Formula, Space group, Functional, Remark, Result
amorphous HfO2 with a Ta3Os overlayer, -, ML-DFT (r2SCAN), a learned potential made the glass; this method failed a lab check, effective metal work function 3.8 eV
amorphous Si18Ge4Te35S43, -, ML-r2SCAN+D3, a learned potential made the glass, form. energy -0.3 eV atom⁻¹
LaCuMgS3, Cmcm, ML-DFT (r2SCAN), -, average electron effective mass 0.7 m0
Ag4P2O5(1 1 0) slab, Pnna, ML-DFT (r2SCAN), -, E_surf 0.3 J/m²